Surrogate-model predictions

| Formula | Space group | Case | Theory | Result |
|---|---|---|---|---|
| MgO | Fm-3m | interstitial Fe next to interstitial H | ML-HSE06 hybrid DFT | E$_b$ for (Fe$_{\mathrm{i}}$–H$_{\mathrm{i}}$)$^{0}$ from Fe$_{\mathrm{i}}^{+}$ + H$_{\mathrm{i}}^{-}$ (energy released on pairing) 1.27 eV |
| wurtzite gallium mononitride | - | Hf-B pair (Hf$_{\mathrm{Ga}}$–B$_{\mathrm{Ga}}$) | estimated HSE06 hybrid DFT | E$_b$ for neutral defects (energy released on pairing) 0.16 eV |